A fitted model's guesses for known or invented materials

When the (0001) face of VO2 (vanadium dioxide) (P6222) is calculated with ML-DFT (PBEsol), the work function is 5.66 eV. We ran ML-DFT (r2SCAN) on the GaPdLa6(11-22) surface (P-31c) and found that its work function is 2.88 eV. We ran ML-DFT (PBEsol) on the Y2BFe2(211) surface (I4/mmm) and found that its work function is 3.23 eV. We ran ML-DFT (r2SCAN) on the Zn4Rh3(11-20) surface (R-3) and found that its work function is 4.71 eV. When the Ti2Bi2O5(101) surface (P4/mmm) is calculated with ML-DFT (r2SCAN), the work function is 4.00 eV. When the TaCo2As(331) surface (Fm-3m) is calculated with ML-DFT (r2SCAN), the work function is 4.72 eV. We ran ML-DFT (r2SCAN) on the Sn4Y5(001) surface (Pnma) and found that its work function is 3.36 eV. When the Ta3Si2(201) surface (P4/mbm) is calculated with ML-DFT (PBEsol), the work function is 4.57 eV. We ran ML-DFT (r2SCAN) on the Ir4BaP2(010) surface (Cmmm) and found that its work function is 1.41 eV. We ran ML-DFT (r2SCAN) on the Chevrel-phase Mo6AgSe8(01-12) surface and found that its work function is 5.32 eV. We ran ML-DFT (r2SCAN) on the (10-14) surface of Gd4ZrO (R-3m) and found that its work function is 3.08 eV. We ran ML-DFT (r2SCAN) on the (10-11) surface of CaCu3 (R-3m) and found that its work function is 2.80 eV. We ran ML-DFT (r2SCAN) on the CoBaSi(001) surface (P4/nmm) and found that its work function is 2.34 eV. When the Nb4AgCa(112) surface (Cmcm) is calculated with ML-DFT (r2SCAN), the work function is 3.64 eV. We ran ML-r2SCAN+rVV10 on the Pt2Ba4Se(0001) surface (R-3m) and found that its work function is 2.70 eV. When the (001) surface of Hf5MgSi3Ge (I4/mcm) is calculated with ML-DFT (r2SCAN), the work function is 3.91 eV.